Estimated by a model fitted to DFT

The Ca(Hf)–Fe(Hf) center in monoclinic HfO2 was studied in ML-predicted HSE, where its association energy (isolated defects minus complex) for Ca(Hf)^× + Fe(Hf)′ -> (Ca(Hf)–Fe(Hf))′ equals 0.83 eV.
Within ML-estimated HSE, the Au(Si)–Ti(Si) center in 4H-SiC (remark: shallow levels aren't counted) is found to have an E(0/−) - E_VBM of 0.78 eV.
Within ML-estimated HSE, the Si(S)–W(Mo) center in molybdenite (MoS2) [P6_3/mmc] is found to have an association energy (isolated defects minus complex) for EF = Ev + Eg/2 of 0.08 eV.
Be(i) diffusion in cubic ZnS [F-43m] (zinc-blende, 2+ charge state) was studied in ML-r²SCAN, where its migration barrier equals 0.8 eV.
Within surrogate HSE, the Cl(O)–S(O) center in rutile SnO2 (remark: shallow levels aren't counted) is found to have an E_CBM - E(3+/+) of 1.78 eV.
Within ML-predicted HSE, Nb on Si's site next to interstitial Cl in diamond cubic Si [Fd-3m] is found to have an association energy (isolated defects minus complex) for neutral defects of 0.98 eV.
The Na(Si)–C(i) center in zircon (ZrSiO4) was studied in ML-HSE, where its association energy (isolated defects minus complex) for Na(Si)′′′ + C(i)^• -> (Na(Si)–C(i))′′ equals 2.32 eV.
F on O's site next to interstitial Ni in monoclinic ZrO2 [P21/c] was studied in ML-HSE (remark: shallow levels aren't counted), where its E(3+/2+) - E_VBM equals 1.98 eV.
Within estimated HSE, the C(O)–K(i) center in monoclinic Ga2O3 (remark: shallow levels aren't counted) is found to have an E(+/−) - E_VBM of 3.31 eV.
The In(O)–Te(O) center in bixbyite In2O3 was studied in surrogate HSE, where its association energy (isolated defects minus complex) for In(O)^× + Te(O)^× -> (In(O)–Te(O))^× equals 1.09 eV.
The Br(N)–Si(N) center in wurtzite AlN was studied in ML-HSE, where its association energy (isolated defects minus complex) for Br(N)^× + Si(N)′ -> (Br(N)–Si(N))′ equals 0.47 eV.
Hf on Be's site next to Mg on Be's site in wurtzite BeO [P63mc] was studied in ML-estimated HSE (remark: shallow levels aren't counted), where its E_CBM - E(3−/4−) equals 0.04 eV.